# Output of a DFT surrogate for known or invented materials (not first-principles results)

compound	space group	case	functional	remark	result
Ca	Im-3m	dilute Ba solute	ML-r2SCAN meta-GGA	-	enthalpy of dissolution of the solute from its elemental form 0.68 eV
amorphous Ti37Cu28Ta35	-	-	ML-r2SCAN meta-GGA	a learned potential made the glass; the modulus is about 15% above a fully relaxed glass's	tensile modulus 105 GPa
Se$_{48}$Te$_{52}$ glass	-	-	ML-r2SCAN+rVV10	a learned potential made the glass	energy of formation 0.10 eV atom⁻¹
InTaS$_{4}$	#4	-	ML-GW (G₀W₀@r2SCAN)	-	predicted E$_{gap}$ 1.29 eV
Na8CeTi6O18	R-3m	-	ML-r2SCAN meta-GGA	-	E$_{form}$ -2.90 eV atom⁻¹
amorphous Al$_{2}$O$_{3}$ with a crystalline W$_{3}$NiN$_{4}$ overlayer, with 2 O/nm² at the interface	-	-	ML-r2SCAN meta-GGA	a learned potential made the glass; this method failed a lab check	EWF 4.88 eV
In$_{0.9375}$Al$_{0.0625}$As$_{0.875}$Sb$_{0.125}$/InP heterojunction, coherently strained to (001)-oriented InAs	-	-	ML-HSE06 with spin–orbit coupling	this method failed a lab check	electron barrier from In$_{0.9375}$Al$_{0.0625}$As$_{0.875}$Sb$_{0.125}$ into InP 0.38 eV
RuPS	#14	$\mathrm{N_{S}}$	ML-r2SCAN with HSE06 band edges	further charges may be stable	ε(+/0) − E$_{v}$ 0.39 eV
Sb	#166	dilute Rh impurity	ML-r2SCAN+rVV10	-	enthalpy of dissolution of the solute from its elemental form 0.23 eV
Sr$_{0.5}$Ca$_{0.5}$ZrO$_{3}$/SrZr$_{0.5}$Ti$_{0.5}$O$_{3}$ heterojunction, coherently strained to (001)-oriented KNbO$_{3}$	-	-	an ML model of a dielectric-dependent hybrid with spin–orbit coupling	this method failed a lab check	hole barrier from Sr$_{0.5}$Ca$_{0.5}$ZrO$_{3}$ into SrZr$_{0.5}$Ti$_{0.5}$O$_{3}$ -0.30 eV
glassy Co$_{68}$Fe$_{20}$Zr$_{12}$	-	-	ML-r2SCAN meta-GGA	a learned potential made the glass	density ρ 8.29 g/cc
In0.1875Al0.8125As0.0625P0.9375/AlAs on GaAs(110)	-	-	ML-HSE06 with spin–orbit coupling	this method failed a lab check	hole barrier from In$_{0.1875}$Al$_{0.8125}$As$_{0.0625}$P$_{0.9375}$ into AlAs -0.27 eV
β-Al$_{0.75}$In$_{0.5}$Ga$_{0.75}$O$_{3}$/β-Al$_{1.25}$In$_{0.5}$Ga$_{0.25}$O$_{3}$ heterojunction, coherently strained to (010)-oriented β-Al$_{0.75}$Ga$_{1.25}$O$_{3}$	-	-	an ML model of a dielectric-dependent hybrid with spin–orbit coupling	this method failed a lab check	hole barrier from β-Al$_{0.75}$In$_{0.5}$Ga$_{0.75}$O$_{3}$ into β-Al$_{1.25}$In$_{0.5}$Ga$_{0.25}$O$_{3}$ 0.20 eV
amorphous Al$_{2}$O$_{3}$ with an AuCa overlayer, with 7 O/nm² at the interface	-	-	ML-r2SCAN meta-GGA	a learned potential made the glass; this method failed a lab check	EWF 3.95 eV
Ca$_{4}$Sn$_{3}$Nb$_{2}$O$_{15}$(01-15)	#166	-	ML-r2SCAN meta-GGA	-	E$_{surf}$ 1.29 J/m^2
CaTi$_{2}$Te$_{5}$	#63	-	ML-r2SCAN meta-GGA	-	shear modulus G 14.0 GPa
BaYGe	#129	-	ML-r2SCAN+rVV10	-	shear modulus G 19.4 GPa
ordered Zn$_{0.25}$Mg$_{0.75}$Se(110)	#121	-	ML-r2SCAN meta-GGA	-	E$_{surf}$ 0.52 J/m^2
Hf	#194	dilute Ag impurity	ML-r2SCAN meta-GGA	-	enthalpy of dissolution of the solute from its elemental form 0.45 eV
amorphous Si$_{0.7}$Ca$_{0.3}$O$_{1.7}$/4H-SiC	-	-	ML-r2SCAN with hybrid band edges	a learned potential made the glass; this method failed a lab check	conduction band offset (Si$_{0.7}$Ca$_{0.3}$O$_{1.7}$ relative to 4H-SiC) 2.27 eV
V$_{6}$Ta$_{5}$Mo	#71	-	ML-r2SCAN meta-GGA	-	shear modulus G 52 GPa
Hf$_{4}$Fe$_{7}$Ge$_{6}$(321)	#229	-	ML-r2SCAN meta-GGA	-	E$_{surf}$ 1.92 J/m^2
Ga(010)/fluorite-structured CeO$_{2}$(111)	-	-	ML-r2SCAN+rVV10 with HSE06 band edges	-	electron Schottky barrier 0.76 eV
SnP$_{2}$TeO$_{8}$	#2	-	ML-r2SCAN+U and HSE06	-	total (electronic + ionic) dielectric constant 12.0
Ge$_{18}$S$_{16}$Se$_{36}$Si$_{30}$ glass	-	-	ML-r2SCAN meta-GGA	a learned potential made the glass	total dielectric constant (electronic + ionic) 9.3
KBaInTe2As12S9	R3m	-	ML-r2SCAN meta-GGA	-	E$_{form}$ -0.41 eV atom⁻¹
Zn$_{2}$SiO$_{4}$	#62	$\mathrm{Zn_{i}}$, growth conditions giving the lowest defect formation energy	ML-r2SCAN with HSE06 band edges	further charges may be stable	midgap formation energy 0.52 eV
Ti$_{2}$Ga/In$_{2}$AsP(001) Schottky contact	-	-	ML-r2SCAN with HSE06 band edges	this method failed a lab check	electron Schottky barrier -0.07 eV
As$_{8}$S$_{69}$Sb$_{23}$ glass	-	-	ML-r2SCAN+D3	a learned potential made the glass	ΔE$_{f}$ -0.09 eV atom⁻¹
CoPt3 on AlGaN2(0001)	-	-	ML-r2SCAN with HSE06 band edges	this method failed a lab check	electron Schottky barrier 2.40 eV
PdAsTe	#29	-	ML-HSE06 hybrid DFT	-	predicted E$_{gap}$ 0.00 eV
Sr3Ti2O7	I4/mmm	N on O's site	ML-r2SCAN with HSE06 band edges	further charges may be stable	ε(+/0) − E$_{v}$ 1.38 eV